Neural-network predictions for known or invented materials:

ML-r2SCAN run on HfGaGeSb amorphous alloy (atomic ratio Hf:Ga:Ge:Sb = 52:19:16:13) (remark: a learned potential made the glass) finished: static relative permittivity εr = 18.4
ML-r2SCAN run on a-Si–Al–Ba–B–O–N (29.7 at.% Si, 3.7 at.% Al, 1.9 at.% Ba, 1.9 at.% B, 49 at.% O and 13.8 at.% N) (remark: a learned potential made the glass) finished: static relative permittivity εr = 5.63
ML-r2SCAN run on a-Ga–K–P–O (18.9 at.% Ga, 12.3 at.% K, 9.8 at.% P and 59 at.% O) (remark: a learned potential made the glass) finished: static relative permittivity εr = 7.48
ML-r2SCAN run on amorphous Ba53Si47 oxynitride with 36% N (remark: a learned potential made the glass) finished: static relative permittivity εr = 13.5
ML-r2SCAN run on a-Nb–Ti–W–Si–O (15.7 at.% Nb, 6.1 at.% Ti, 4.9 at.% W, 2.3 at.% Si and 70.9 at.% O) (remark: a learned potential made the glass) finished: static relative permittivity εr = 18.5
ML-r2SCAN run on a-ZrAgS (atomic ratio Zr:Ag:S = 32:11:57) (remark: a learned potential made the glass) finished: static relative permittivity εr = 22.2
ML-r2SCAN run on a-Hf–La–O–N (27.1 at.% Hf, 12.2 at.% La, 37 at.% O and 23.7 at.% N) (remark: a learned potential made the glass) finished: static relative permittivity εr = 24.2
ML-r2SCAN run on a-Hf31.4Sc2.4O66.3 (remark: a learned potential made the glass) finished: static relative permittivity εr = 19.3